| compound | symmetry | functional | result |
|---|---|---|---|
| Ba$_2$OsO$_5$(OH) | Cm, #8 | ML-DFT-r2SCAN | hole density of states mass 9.2 m_e |
| Sc3InS3O2 | P63/mmc | ML-DFT-r2SCAN | electron mass (along c) 2.57 m_e |
| Cd$_2$ZnSnF$_8$ | Cmmm, #65 | ML-r2SCAN shifted to the HSE06 gap | refractive index at long wavelengths 1.68 |
| Mg$_2$Au$_5$Ge$_2$As | P4/mbm, #127 | ML-DFT-r2SCAN | width of hyperbolic range 0.000 eV |
| Ca$_2$Ti$_3$Be$_{12}$Sn$_2$ | Imm2, #44 | ML-DFT-r2SCAN | lowest plasmon 16.0 eV |
| Al$_2$GaSn$_3$Au$_3$Se$_3$S$_6$ | Cmcm, #63 | ML-DFT-HSE06 | estimated least direct gap with spin-orbit coupling 1.49 eV |
| AgGaCl$_4$ | I$\bar{4}$, #82 | ML-r2SCAN+rVV10 | estimated least direct gap 3.68 eV |
| CsSi | P2$_1$/c, #14 | ML-DFT-HSE06 | estimated least direct gap with spin-orbit coupling 1.91 eV |